# Neural-network predictions for known or invented materials (not first-principles results)

Compound & Symmetry & Method & Remark & Result \\
\hline
RuBa$_{10}$O$_{11}$ & Immm & ML-r²SCAN & - & hole mass 5 m_e \\
Gd5Si3 on diamond(001) & - & ML-r²SCAN & - & interface energy 3.5 J/m² \\
V4Ir5Zn & P4/mmm & ML-r²SCAN & - & formation energy -0.5 eV per atom \\
a-SiCN (atomic ratio Si:C:N = 72:6:22, mass density 2.386 g cm⁻³) & - & ML-r2SCAN+rVV10 & a learned potential made the glass & Young's modulus 140 GPa \\
monostrontium ruthenate & C2/m & ML-r2SCANh & - & static dielectric constant 15 \\
GaSe (0001) [P$\bar{6}$m2]/NiBr$_{2}$ (0001) [R$\bar{3}$m] interface & - & ML-r2SCAN+rVV10 with HSE06 band edges & - & valence offset (film less substrate) 1.7 eV \\
crystalline TiAlN$_{2}$–SiO$_{2}$ interface & - & ML-r²SCAN & a learned potential made the glass; this method failed a lab check & effective work function 3.2 eV \\
ZrNi$_{2}$Ga on top of 6H-SiC (0001) & - & ML-r²SCAN & - & interface energy 1.4 J/m² \\